Surrogate-model predictions

{"formula": "Sb (0001) on top of PdSi (111)", "xc": "ML-predicted r2SCAN+rVV10", "remark": "this method has passed no lab check, and failed one on pairs that react", "ideal work of separation (W_sep) [J/m²]": 0.99}
{"formula": "cubic BeSe (110)/cubic K₂SnCl₆ (110) junction", "xc": "ML-predicted r2SCAN+rVV10", "separation work [J/m²]": 0.33}
{"formula": "cubic V₃Sn (100)/hexagonal MnSb (101̄0) junction", "xc": "ML-predicted r2SCAN+rVV10", "separation work [J/m²]": 2.72}
{"formula": "cubic PtSn₂ (111)/B1 NaI (100) junction", "xc": "ML-predicted r2SCAN+rVV10", "remark": "this method failed a lab check: work of separation", "separation work [J/m²]": 0.29}